Estimated by a model fitted to DFT

{"formula": "MgO2H2 (0001) covered by tin selenide (100) (Pnma)", "xc": "ML-estimated r2SCAN+rVV10", "ideal work of separation (W_sep) [J/m2]": 0.3}
{"formula": "bcc tungsten (100) covered by lanthanum monotelluride (100)", "xc": "ML-estimated r2SCAN+rVV10", "ideal work of separation (W_sep) [J/m2]": 2.6}
{"formula": "boron suboxide (01-12) covered by zirconium dodecaboride (100)", "xc": "ML-estimated r2SCAN+rVV10", "remark": "this method failed a lab check: work of separation", "ideal work of separation (W_sep) [J/m2]": 4.2}
{"formula": "I41/amd Mo2N(001) on Pbam Ti9Se2(010)", "xc": "ML-estimated r2SCAN+rVV10", "ideal work of separation (W_sep) [J/m2]": 3.2}
{"formula": "AuSn (0001) covered by beryllium (10-10)", "xc": "ML-estimated r2SCAN+rVV10", "ideal work of separation (W_sep) [J/m2]": 2.5}
{"formula": "P63/m Nb3S4(10-10) on P213 PdGa(110)", "xc": "ML-estimated r2SCAN+rVV10", "ideal work of separation (W_sep) [J/m2]": 1.7}
{"formula": "RbYS2 (0001) covered by Cs2Se3 (110)", "xc": "ML-estimated r2SCAN+rVV10", "ideal work of separation (W_sep) [J/m2]": 0.4}
{"formula": "CuPd(110) on HfO2(210) (polar orthorhombic hafnia structure)", "xc": "ML-estimated r2SCAN+rVV10", "remark": "this method failed a lab check: a work of adhesion's change between two substrates", "separation work [J/m2]": 1.3}
{"formula": "Sr4P2O (110) covered by tantalum phosphide (001)", "xc": "ML-estimated r2SCAN+rVV10", "remark": "this method failed a lab check: work of separation", "ideal work of separation (W_sep) [J/m2]": 1.5}
{"formula": "Pca21 ZrO2(110) on Pnma YAlO3(001)", "xc": "ML-estimated r2SCAN+rVV10", "ideal work of separation (W_sep) [J/m2]": 2.4}
{"formula": "lead selenide (110) covered by pentatitanium trisilicide (10-10)", "xc": "ML-estimated r2SCAN+rVV10", "remark": "this method failed a lab check: work of separation", "ideal work of separation (W_sep) [J/m2]": 2.2}
{"formula": "Gd2BiO2 (103) covered by ditantalum boride (101)", "xc": "ML-estimated r2SCAN+rVV10", "ideal work of separation (W_sep) [J/m2]": 2.7}